Machine-learning estimates, not calculations

interface between Al(111) and WSi-terminated W5Si3(110) by ML-estimated r²SCAN+rVV10 (remark: this method has passed no lab check, and failed one on pairs that react) → work of separation 3.6 J m-2
cubic CeO2(111) on cubic PbTe(100) by ML-estimated r²SCAN+rVV10 → work of separation 0.56 J m-2
CuAu-type NbIr(110) on cubic SrZrO3(110) by ML-estimated r²SCAN+rVV10 (remark: this method failed a lab check: work of separation) → work of separation 2.23 J m-2
tetragonal TaP(001) on cubic V3Sn(100) by ML-estimated r²SCAN+rVV10 → work of separation 4.78 J m-2
tetragonal Y2BiO2(001) on face-centered cubic Al(100) by ML-estimated r²SCAN+rVV10 → work of separation 2.2 J m-2
hexagonal TaS2(0001) on P-Ti3AlC(111) by ML-estimated r²SCAN+rVV10 → work of separation 2.73 J m-2
Fd-3m HfMo2(100) on Fm-3m MgSe(100) by ML-estimated r²SCAN+rVV10 (remark: this method failed a lab check: work of separation) → work of separation 2.01 J m-2
tetragonal Ta2Ni(101) on CaF2-type NiSi2(111) by ML-estimated r²SCAN+rVV10 → work of separation 4.16 J m-2
Fm-3m Ir(110) on P-6m2 ZrTe(11-20) by ML-estimated r²SCAN+rVV10 → work of separation 3.9 J m-2
Cmcm TiSi2(010) on Pm-3m TbMg(110) by ML-estimated r²SCAN+rVV10 → work of separation 2.6 J m-2
cubic V3Sb(111) on tetragonal NbP(101) by ML-estimated r²SCAN+rVV10 → work of separation 4.09 J m-2
B3 AlSb(100) on rhombohedral KLaS2(10-14) by ML-estimated r²SCAN+rVV10 → work of separation 0.8 J m-2
Nowotny–Juza LiZnN(110) on polar orthorhombic ZrO2(100) by ML-estimated r²SCAN+rVV10 → work of separation 1.32 J m-2
I4/m Ti5Se4(100) on Pnma Rb2ZnCl4(001) by ML-estimated r²SCAN+rVV10 (remark: this method failed a lab check: work of separation) → work of separation 0.49 J m-2
orthorhombic Zr2Se(100) on cubic CuCl(100) by ML-estimated r²SCAN+rVV10 (remark: this method failed a lab check: work of separation) → work of separation 1.32 J m-2
rhombohedral Al2O3(0001) on tetragonal CdAs2(100) by ML-estimated r²SCAN+rVV10 → work of separation 1.03 J m-2
F-43m CdS(110) on P63/mmc MoS2(0001) by ML-estimated r²SCAN+rVV10 → work of separation 0.27 J m-2
γ-Ni(110) on full-Heusler Co2FeAl(111) by ML-estimated r²SCAN+rVV10 → work of separation 5.03 J m-2
tetragonal MnAl(001) on hexagonal NiSb(0001) by ML-estimated r²SCAN+rVV10 → work of separation 3.62 J m-2
interface between Sc(0001) and Mo-terminated Mo3Si(110) by ML-estimated r²SCAN+rVV10 (remark: this method has passed no lab check, and failed one on pairs that react) → work of separation 4.05 J m-2
hexagonal Ta4AlC3(0001) on hexagonal Ti(10-11) by ML-estimated r²SCAN+rVV10 → work of separation 4.77 J m-2
cubic Rb2PtCl6(110) on tetragonal RuIn3(101) by ML-estimated r²SCAN+rVV10 → work of separation 1.1 J m-2
hexagonal KSnAs(10-10) on tetragonal Ba2ZrO4(001) by ML-estimated r²SCAN+rVV10 → work of separation 0.71 J m-2
hexagonal Ru7B3(11-20) on MAX-phase Ti2GaN(0001) by ML-estimated r²SCAN+rVV10 → work of separation 5.88 J m-2